Estimates, from a fitted model

The ML-estimated highest phonon frequency of NaNbSi$_{3}$S$_{9}$ is 620 cm⁻¹.

Lu$_{2}$GeO$_{5}$ has an ML-estimated highest phonon frequency of 24.9 THz.

The tabulated ML-estimated highest phonon frequency of BiI$_{0.11}$Br$_{0.89}$ is 150 cm-1.

The room-temperature ML-estimated highest optical phonon frequency in Ni1.4Mn0.6Au is 251 cm⁻¹.